Surrogate-model predictions

TiSi$_2$(021) (Cmcm) grown on monoclinic YTaO$_4$(010) was studied in surrogate r²SCAN+rVV10 (remark: this method failed a lab check: work of separation), where its work of separation (WoS) equals 0.58 J/m^2.
cubic NaCl(100) grown on rhombohedral Ba$_3$As$_2$O$_8$(01$\bar{1}$2) was studied in surrogate r²SCAN+rVV10, where its work of separation (WoS) equals 0.5 J/m^2.
cubic TmIn$_3$(110) grown on TiO$_2$(110) (P4$_2$/mnm) was studied in surrogate r²SCAN+rVV10 (remark: this method failed a lab check: work of separation), where its work of separation (WoS) equals 1.61 J/m^2.
tetragonal CaHI(001) grown on rhombohedral CaSnO$_3$(10$\bar{1}$4) was studied in surrogate r²SCAN+rVV10, where its work of separation (WoS) equals 0.28 J/m^2.